This document contains no calculations or measurements, only machine-learned estimates of what each named method would give. Some random noise has been added.

Here the work of separation (relaxed, with the impurity staying on whichever surface gives the lower energy) for Na(110) on TaB(111) with O at an areal density of 3.3 nm^-2 trapped beneath the film (remark: this method has passed no lab check, and failed one on pairs that react) is given by ML-r²SCAN+rVV10 as 1.5 J/m^2.
In this work, the interface segregation energy (referenced to the dopant inside the semiconductor, negative if the best interface site attracts it) for substitutional Se on the Si site at the buried interface of Nb3Ge (A15)-covered Si(001) (remark: an idealized interface) at the ML-r²SCAN level is about -1.9 eV.
For the Li–Cr complex (Liᵢ–Cr_{Si}) in diamond cubic silicon, the binding energy (positive if they attract) (between neutral defects) expected from ML-HSE is 1.78 eV.
Here the pair binding energy (neutral pair from neutral constituents, isolated defects minus complex) for the (Sn<sub>Hf</sub> + B<sub>i</sub>) complex in o-HfO<sub>2</sub> (Pca2<sub>1</sub>) is given by ML-HSE as 1.19 eV.
In the ML-HSE description of a nearest-neighbor Au_{Ga}–Li_{Ga} pair in monoclinic Ga2O3, the complex binding energy for neutral pair from neutral constituents (> 0 is attractive) is about 1.82 eV.
The ML-r²SCAN number for the interfacial dopant segregation energy of the Sb-on-Si substitution at the Os/Si(111) interface (remark: an idealized interface) is -0.7 eV.
The ML-HSE pairing energy (neutral pair from neutral constituents, positive if bound) for the complex formed by interstitial F and Cu-site Al (F(i)–Al(Cu)) in copper oxide (Cu2O) (Pn-3m) is 3.06 eV.
For the binding energy for neutral defects (positive if bound) for the (Mg_Ge + Y_Si) complex in zinc-blende GeSi (long-range-ordered alloy), the ML-HSE value is about 2.67 eV.
Estimated segregation energy per atom (most stable interface position minus a position inside the semiconductor) for an extra Zn atom between lattice sites at the buried interface of Y2Au-covered Si(001) (remark: an idealized interface) (ML-r²SCAN): about -3.0 eV.
The ML-HSE prediction for the binding energy (positive if they attract) (between neutral defects) of the vacancy–platinum complex (V_C–Pt_Si) in 3C-carborundum is 5.3 eV.
Entry for the complex formed when interstitial S joins the dopant-decorated vacancy C3V in diamond cubic Si (Fd-3m): ML-HSE incremental binding energy (separate cluster and interstitial minus the combined complex, all neutral) = 4.09 eV.
The ML-HSE data give the association energy (isolated defects minus complex) for neutral pair from neutral constituents for a Nb–Nb defect pair (Nb_Si–Nb_i) in diamond cubic Si as 1.8 eV.
The ML-r²SCAN+rVV10 number for the separation energy per unit area (after relaxation, impurity kept on the side that minimizes the energy) of Tl(0001) in contact with BaWO4(001) across an interface containing 1/2 ML of S (remark: this method failed a lab check: a work of adhesion's change between two substrates) is 0.4 J/m^2.
The entry for the Co interstitial trapped by a complex of one vacancy and one Sn on adjoining lattice sites in diamond cubic Si (Fd-3m, no. 227) records the ML-HSE interstitial binding energy (relative to the existing neutral cluster and a distant neutral interstitial, positive if bound) as 3.1 eV.
